formula  symmetry  functional  static dielectric constant ε0
Zn4AsTeSeI  I-4  ML-r²SCAN+rVV10 and HSE06  10.4
RbZrS5  P21/c  ML-r²SCANh  8.9
GdV3O6  Pnma  ML-r²SCAN and PBEsol+U  18.8
monoclinic yttrium oxyhydroxide  -  ML-HSE06 hybrid DFT  13.7
Zn3Sb4O6F6  I-43m  ML-r²SCANh  11.7
YCaSnS3  P-1  ML-r2SCAN meta-GGA  23.0
Rb3(CS3)F  R-3c  ML-r2SCAN meta-GGA  5.71
FeV3O9  Cc  ML-r²SCAN+U and HSE06  12.9